Estimates for ideal, clean interfaces

Task: estimate the estimated r2SCAN+rVV10 result for Pm-3m ScAl3(110) on P6/mmm VB2(10-11).
Answer: work of separation 2.87 J/m²

Task: estimate the estimated r2SCAN+rVV10 result for P6/mmm YSi2(10-11) on R-3m Bi4Se3(0001).
Answer: work of separation 0.6 J/m²

Task: estimate the estimated r2SCAN+rVV10 result for P63/mmc Ti2GaN(0001) on P4/mbm RbAlF4(100) (remark: this method failed a lab check: work of separation).
Answer: work of separation 0.66 J/m²

Task: estimate the estimated r2SCAN+rVV10 result for P213 RuSi(100) on R-3m CuGaO2(01-12).
Answer: work of separation 1.41 J/m²

Task: estimate the estimated r2SCAN+rVV10 result for P4/mmm MnPt(001) on Pnma BiCuS2(001) (remark: this method failed a lab check: work of separation).
Answer: work of separation 2.31 J/m²

Q: What does estimated r2SCAN+rVV10 give for P6/mmm YGa2(10-11) on I-4 BAsO4(100) (remark: this method failed a lab check: work of separation)?
A: The work of separation is 1.32 J/m².

Task: estimate the estimated r2SCAN+rVV10 result for Fd-3m Bi2Ru2O7(100) on Pnma TiSi(110).
Answer: work of separation 2.46 J/m²

Task: estimate the estimated r2SCAN+rVV10 result for P63/mmc Er(10-10) on Fm-3m CaS(100) (remark: this method failed a lab check: work of separation).
Answer: work of separation 0.92 J/m²